Rough figures, taken from calculations and perturbed at random

compound & symmetry & case & method & remark & result \\
\hline
wurtzite GaN & - & Li_Ga-Li_i pair & approximate HSE06 & - & defect-pair binding energy for Li_Ga(-2) + Li_i(+1) → Li_Ga–Li_i(-1) 1.9 eV \\
silicon & - & Zn on Si's site & approximate HSE06 & - & -1/-2 ionization level above the VBM 0.5 eV \\
cubic Y2O3 & Ia-3 & complex of a H atom at an interstitial site and a H interstitial & approximate HSE06 & - & binding energy (positive if they attract) (H_i(+1) + H_i(+1) → H_i–H_i(+2)) -0.39 eV \\
β-Ga2O3 & - & Zn in place of one Ga atom next to the Ga vacancy & approximate HSE06 & Zn_Ga–v_Ga can rearrange into a lower defect; v_Ga(+1) can rearrange into a lower defect; the host may rearrange around v_Ga(+1); v_Ga can rearrange into a lower defect & binding energy (attraction positive) for Zn_Ga(-1) + v_Ga(+1) → Zn_Ga–v_Ga(0) 0.2 eV \\
GaSb & F-43m & vacancy-mediated In_Ga (V_Ga partner) carrying total charge -3, zinc-blende & approximate r2SCAN & - & migration enthalpy (in all three dimensions) 1.91 eV \\
anatase TiO2 & - & first-neighbour pair formed by Al on the Ti sublattice and F substituting for O & approximate HSE06 & - & +1/0 transition level relative to the CBM (downward) 3.01 eV \\
HfZrO4 & Pc & one Al atom in place of a host Zr atom next to N occupying one O site, an ordered alloy & approximate HSE06 & - & stabilization energy of the pair in Al_Zr(-1) + N_O(-1) → Al_Zr–N_O(-2) -0.52 eV \\
monoclinic HfO2 & P21/c & La_Hf-V_O pair & approximate HSE06 & - & energy lowering upon pairing, La_Hf(-1) + v_O(0) → La_Hf–v_O(-1) 0.41 eV \\
SiC & - & Pt atom at an interstitial site [+2], 3C & approximate HSE06 & - & migration barrier (in all three dimensions) 2.07 eV \\
wurtzite AlN & - & boron atom occupying an aluminum site paired with a Zr_Al substitution & approximate HSE06 & some electrons of B_Al–Zr_Al(-2) may be the host's own & binding energy of the -2 complex 0.72 eV \\
θ-Al2O3 & - & F occupying one O site with the F-on-O substitution as its nearest neighbour & approximate HSE06 & - & transition level above valence band (-1/-2) 6.7 eV \\
Ir & Fm-3m & Cr_Ir-V_Ir pair, fcc & approximate r2SCAN & - & long-range migration barrier (in all three dimensions) 2.25 eV \\
HfSiO4 & I41/amd & Ti atom occupying a Hf site beside substitutional Al on the Si sublattice & approximate HSE06 & - & transition level above valence band (0/-1) 0.85 eV \\
cubic BAs & - & Be on B's site next to C on As's site & approximate HSE06 & Be_B–C_As(0) may not be converged & transition level above valence band (0/-1) 0.62 eV \\
bixbyite In2O3 & Ia-3 & vacancy left by a missing In atom with a single O vacancy as its nearest neighbour & approximate HSE06 & the host may rearrange around v_In–v_O(+2) & ε(+2/-1) − E_V 1.33 eV \\
rhombohedral perovskite LaAlO3 & - & first-neighbour pair formed by one N atom in place of a host O atom and Ca at a site normally held by La & approximate HSE06 & the host may rearrange around Ca_La–N_O(+1) & thermodynamic +2/+1 level above the valence band 1.5 eV \\
bixbyite Sc2O3 & - & H_i interstitial beside the oxygen vacancy & approximate HSE06 & the atom fills the vacancy & ε(+3/+1) above the valence band maximum 2.44 eV \\
hexagonal BN & - & Be on the B site beside Be in place of one B atom & approximate HSE06 & - & reaction energy gain for Be_B(-1) + Be_B(-1) → Be_B–Be_B(-2) -1.47 eV \\
bulk 2H-WS2 & - & 1NN complex of substitutional Nb on the W site with a single W vacancy & approximate HSE06 & - & energy released by the reaction Nb_W(-1) + v_W(0) → Nb_W–v_W(-1) 0.41 eV \\
AlAs & F-43m & Sb interstitial, q = -1, zinc-blende & approximate HSE06 & In r2SCAN a form with the displaced host atom further from the guest, or the host further rearranged, lies up to 0.6 eV below the lowest compact form & hopping barrier for long-range diffusion (in all three dimensions) 0.54 eV \\
diamond & - & Be on C's site next to S on C's site & approximate HSE06 & - & binding energy for E_F pinned at the conduction band's bottom 1.84 eV \\
zinc-blende InP & - & P_In-Sn_In complex & approximate HSE06 & - & binding energy (positive if they attract) (P_In(0) + Sn_In(+1) → P_In–Sn_In(+1)) 0.06 eV \\
YF3 & Pnma & Co(i), q = 0, orthorhombic, unpaired electrons: 1 & approximate HSE06 & - & migration barrier (along [0 1 0]) 0.25 eV \\
monoclinic ZrO2 & - & Ga on Zr's site next to Ge on Zr's site & approximate HSE06 & - & transition level for -1/-3 relative to the VBM 3.62 eV \\